Approximate values from a learned model for materials that may not exist.

With ML-r2SCAN+rVV10, we obtain for the (110) face of tetragonal LaNiO in No. 129 a work function of 2.4 eV. Calculations on a P₀.₉In₀.₁O₂.₄ gate dielectric on 4H-SiC with ML-r2SCAN with hybrid band edges (remark: a learned potential made the glass; this method failed a lab check) yield an electron barrier of 4.1 eV. Calculations on La replacing Ba in cubic Ba₂GaTaO₆ in No. 225 with ML-r2SCAN with HSE06 band edges (remark: further charges may be stable) yield a transition level above valence band (+1/0) of 4.8 eV. Calculations on monoclinic Mg₅ZnO₆ in No. 12 with ML-DFT (r2SCAN) yield a shear modulus of 123 GPa. With ML-DFT (r2SCAN), we obtain for the (101̄3) face of hexagonal SrPt₂Si in No. 194 a surface energy of 1.1 J/m². Calculations on a-Sn₀.₆Hf₀.₃₆Al₀.₀₄O₁.₉₈ with ML-DFT (r2SCAN) (remark: a learned potential made the glass) yield a static dielectric constant of 16. With ML-r2SCAN+rVV10, we obtain for monoclinic Rb₂PbTh₂S₆ in No. 12 a predicted band gap of 2.9 eV. Calculations on S in Al at 850 K with ML-DFT (r2SCAN) yield a free energy of segregation to grain boundaries of -1.0 eV. Calculations on InₓGa₁₋ₓAs (x = 0.5625)/AlSb grown on GaAs(001) with ML-HSE06+SOC (remark: this method failed a lab check) yield a hole barrier from the first layer into the second of -0.5 eV. Calculations on dilute-limit V incorporation in Al with ML-DFT (r2SCAN) yield a heat of solution from its element of -0.7 eV. Calculations on cubic TiW(110) [bcc (110)] on a rhombohedral NaErS₂(101̄4) substrate with ML-r2SCAN+rVV10 with HSE06 band edges (remark: this method failed a lab check; 4f levels left out) yield an electron barrier of 0.4 eV. Calculations on orthorhombic Ag₂Ru₂O₇ in No. 74 with ML-DFT (r2SCAN) (remark: without LO-TO splitting) yield a highest zone-center phonon frequency of 703 cm⁻¹. Calculations on K4U3PuO12 in C2/m with ML-r2SCAN+U, with HSE06's ε∞ yield a static dielectric constant of 17. Calculations on a-Si₀.₆₁La₀.₂₇Mg₀.₁₂O₁.₇₅ with ML-r2SCAN+rVV10 (remark: a learned potential made the glass) yield a formation energy of -3.2 eV/atom. With ML-r2SCAN+rVV10, we obtain for a-Se₀.₇₃Ge₀.₁₅As₀.₁₂ (remark: a learned potential made the glass) a Young's modulus of 13 GPa. With ML-r2SCAN and r2SCAN+rVV10, we obtain for GaAl3Te6 in P-1 a static dielectric constant of 9.